These calculated values have been blurred a little, so none is exact.

The approximate HSE06 data give the energy change on moving the impurity from the main interface site to the In site in the bulk of InP for the Cd-on-Ga or Cd-on-In substitutional defect at the interface of In₀.₅Ga₀.₅As on (001) InP (1.43×10¹⁴ per cm²) as about 0.24 eV.
Q: What is the approximate r2SCAN energy at the Ge site in the sixth atomic layer of Si₀.₇₅Ge₀.₂₅ relative to the main interface site for Se substituting for Ge or Si at the Si/Si₀.₇₅Ge₀.₂₅(001) interface (1.66×10¹⁴ per cm²) (remark: the alloy is an ordered stand-in)? A: about 0.11 eV.
Approximate HSE06 E_rel of an interstitial in bulk Si vs. the main interface site for the Ge/Si(001) heterojunction with Na incorporated interstitially at the interface (1.69×10¹⁴ per cm²): about 0.33 eV.
Our approximate HSE06 estimate of the energy at an interstitial site in the interface with respect to the main interfacial site for Cu as an interstitial at the interface of In0.25Ga0.75N on GaN(0001) (2.85×10¹⁴ per cm²) is -0.01 eV.
With approximate r2SCAN, the ΔE (substituting for Si in Si₀.₅Ge₀.₅ atomic layer 2, relative to the main interface site) for Sb in place of Ge or Si at the interface of Si0.5Ge0.5 on Ge(001) (1.55×10¹⁴ per cm²) (remark: the alloy is an ordered stand-in) is about 0.0 eV.
For the energy change on moving the impurity from the main interface site to a substitutional site in the second atomic layer of Ge of zinc occupying the germanium site at the interface of GaAs grown on (110)-oriented germanium (1.46×10¹⁴ per cm²), approximate HSE06 yields about 0.2 eV.
Q: What is the approximate HSE06 energy change on moving the impurity from the main interface site to the Ge site in the bulk of Si₀.₇₅Ge₀.₂₅ for C substituting for Ge or Si at the Si/Si₀.₇₅Ge₀.₂₅(001) interface (1.66×10¹⁴ per cm²) (remark: the alloy is an ordered stand-in)? A: about 0.10 eV.
